Learned estimates of DFT results for known or invented materials (not simulated directly):

According to ML-G0W0 with spin-orbit coupling, Cu3La13Rb2Te3O19 (P-1, triclinic) has an estimated energy band gap of 2.9 eV. At the ML-DD-r2SCANH with spin-orbit coupling level, ZnCaGe2N4 (I-4, tetragonal) shows an estimated energy band gap of 3.6 eV. According to ML-hybrid DFT (HSE06), InRa4O (I41/a, tetragonal) has an estimated energy band gap of 0.0 eV. At the ML-hybrid DFT (HSE06) level, Sn4AuP3 (R3m, rhombohedral) shows an estimated energy band gap of 0.0 eV. At the ML-hybrid DFT (HSE06) level, OsAlBa2O6 (Aem2, orthorhombic) shows an estimated energy band gap of 2.2 eV. According to ML-hybrid DFT (HSE06), Pt24CoCa7O48 (Cmmm, orthorhombic) has an estimated energy band gap of 1.0 eV. According to ML-hybrid DFT (HSE06), Mg4Y4Gd3LaO16 (P-1, triclinic) has an estimated energy band gap of 5.8 eV. According to ML-hybrid DFT (HSE06), NaCaAlC3O9 (R-3) has an estimated energy band gap of 7.2 eV. At the ML-hybrid DFT (HSE06) level, Mn2H5C2N3O (Cc, monoclinic) shows an estimated energy band gap of 3.9 eV. At the ML-DD-r2SCANH with spin-orbit coupling level, CsKNaAsSe4 (P1) shows an estimated energy band gap of 3.1 eV. At the ML-hybrid DFT (HSE06) level, GaInI3 (P21/c, monoclinic) shows an estimated energy band gap of 2.9 eV. At the ML-hybrid DFT (HSE06) level, C14H13ClN2SbS (P1, triclinic) shows an estimated energy band gap of 2.7 eV. According to ML-hybrid DFT (HSE06), SbPSe4 (C2/c, monoclinic) has an estimated energy band gap of 1.5 eV. According to ML-hybrid DFT (HSE06), Sn3Pt3S8 (R-3m, rhombohedral) has an estimated energy band gap of 0.0 eV. At the ML-hybrid DFT (HSE06) level, AgRbBrCl (Cmcm, orthorhombic) shows an estimated energy band gap of 3.1 eV. According to ML-hybrid DFT (HSE06), Ta7FeSr12O32 (P1, triclinic) has an estimated energy band gap of 2.4 eV. According to ML-hybrid DFT (HSE06), Se3Al (P63/mmc, hexagonal) has an estimated energy band gap of 0.0 eV. According to ML-DD-r2SCANH with spin-orbit coupling, Cs2Na2ThO4 (C2/m) has an estimated energy band gap of 5.1 eV. At the ML-DD-r2SCANH with spin-orbit coupling level, Y3SbTe6 (C2/m, monoclinic) shows an estimated energy band gap of 1.5 eV. At the ML-hybrid DFT (HSE06) level, Mg3YLa12 (P4/mmm, tetragonal) shows an estimated energy band gap of 0.0 eV. According to ML-hybrid DFT (HSE06), Cu2NaRb2Cl6 (C2/m, monoclinic) has an estimated energy band gap of 0.0 eV. At the ML-hybrid DFT (HSE06) level, Ge2S3 (R-3, rhombohedral) shows an estimated energy band gap of 2.6 eV. According to ML-hybrid DFT (HSE06), Na2SiSe3 (R-3m) has an estimated energy band gap of 2.4 eV. At the ML-hybrid DFT (HSE06) level, LaNiScS3 (Cmcm) shows an estimated energy band gap of 0.8 eV. At the ML-hybrid DFT (HSE06) level, RuSrRaO4 (I4mm, tetragonal) shows an estimated energy band gap of 0.0 eV. At the ML-hybrid DFT (HSE06) level, Ce2Te2I2Cl2F (P4/mbm, tetragonal) shows an estimated energy band gap of 0.0 eV. According to ML-hybrid DFT (HSE06), SnMg3Cu2Ni2 (I-42d, tetragonal) has an estimated energy band gap of 0.0 eV. At the ML-hybrid DFT (HSE06) level, CuNd2SiO6 (P21/c, monoclinic) (remark: 4f levels left out) shows an estimated energy band gap of 3.4 eV. At the ML-hybrid DFT (HSE06) level, SnFe2CrSr4O12 (P-3m1, trigonal) shows an estimated energy band gap of 1.4 eV. According to ML-hybrid DFT (HSE06), SiTe2F12 (R-3, rhombohedral) has an estimated energy band gap of 6.7 eV. According to ML-hybrid DFT (HSE06), Se3Zn2 (R-3) has an estimated energy band gap of 1.7 eV. According to ML-hybrid DFT (HSE06), C17H14BFN2O2 (P21, monoclinic) has an estimated energy band gap of 3.0 eV.